Within ML-DFT (r2SCAN), neutral V_Mg in MgTi8O16 in P1 (Mg-rich) is found to have a defect formation energy of 2.18 eV.

Within ML-DFT (r2SCAN), Ge17Se2 in R-3m is found to have a compression modulus of 58 GPa.

Sr2YLaS4 in P2/m was studied in ML-DFT (r2SCAN), where its plasma frequency ωp equals 4.04 eV.

amorphous S87Al8Sr5 oxide was studied in an ML model of a learned potential, where its density equals 2.93 g/cc.